Calculated results with some random noise added

crystal	symmetry	system	method	remark	result
HZO (HfZrO4)	Pc, monoclinic	nearest-neighbor La_Zr–Si_Hf pair, long-range-ordered alloy	approximate HSE06	the host may rearrange around La_Zr–Si_Hf(+1)	(+/0) donor level above the valence band 1.28 eV
monoclinic hafnium oxide	-	nearest-neighbor F_O–Va_O pair	approximate HSE06	-	pairing energy for neutral pair from neutral constituents (positive = bound) 0.79 eV